## CoY₄Se₂S (space group P2/m)
ML-r2SCAN meta-GGA results
spin polarisation of current: -5 %

## HfZrAuFe (space group F-43m)
ML-r2SCAN meta-GGA results
spin polarisation of current: 37 %

## La5Mg4Ru (space group P4/mmm)
ML-r2SCAN meta-GGA results
spin polarisation of current: -1 %

## FeSiGa (space group P3m1)
ML-r2SCAN meta-GGA results
spin polarisation of current: 35 %

## Ca2Cu7ZnMn3 (space group I41/amd)
ML-r2SCAN meta-GGA results
spin polarisation of current: 34 %

## Co₄Sc₃Si₄ (space group I4̄3m)
ML-r2SCAN meta-GGA results
spin polarisation of current: 39 %

## La2Zr3CrSi6B3 (space group R3m)
ML-r2SCAN meta-GGA results
spin polarisation of current: -3 %

## Ni₂NbTa₂B₂C₂ (space group P4/mmm)
ML-r2SCAN meta-GGA results
spin polarisation of current: 0 %

## Mg2MoAl3 (space group Cmmm)
ML-r2SCAN meta-GGA results
spin polarisation of current: 5 %

## Be₃CrTa₂ (space group R3̄m)
ML-r2SCAN meta-GGA results
spin polarisation of current: -5 %

## Ni₁₆MgLa₂ (space group R3m)
ML-r2SCAN meta-GGA results
spin polarisation of current: 50 %

## CoZr₄ (space group R3̄m)
ML-r2SCAN meta-GGA results
spin polarisation of current: 4 %

## Sn₂NiLa₆ (space group P6̄2m)
ML-r2SCAN meta-GGA results
spin polarisation of current: 13 %

## Ga₃Mn₂Si₂ (space group P6₃/m)
ML-r2SCAN meta-GGA results
spin polarisation of current: 14 %

## CaCo4B4 (space group P42/n)
ML-r2SCAN meta-GGA results
spin polarisation of current: 25 %

## GaCu₂Sc₂ (space group Immm)
ML-r2SCAN meta-GGA results
spin polarisation of current: -2 %

## CrTaSi (space group P6̄2m)
ML-r2SCAN meta-GGA results
spin polarisation of current: -3 %

## Sn₂Ag₂Fe₅ (space group Cc)
ML-r2SCAN meta-GGA results
spin polarisation of current: 80 %

## MnY₃B₄Te₁₂ (space group R32)
ML-r2SCAN meta-GGA results
spin polarisation of current: 88 %

## Mo₅In₃Ba₉N₄O₂ (space group Cmmm)
ML-r2SCAN meta-GGA results
spin polarisation of current: -5 %

## Pt₉Ir₄CuFeCs₂ (space group P1)
ML-r2SCAN meta-GGA results
spin polarisation of current: 14 %

## Ni₈V₃Ti (space group P3m1)
ML-r2SCAN meta-GGA results
spin polarisation of current: -6 %

## Ni₈P (space group I4/mmm)
ML-r2SCAN meta-GGA results
spin polarisation of current: 38 %

## Pb₂IrCu₂ (space group R3̄m)
ML-r2SCAN meta-GGA results
spin polarisation of current: 20 %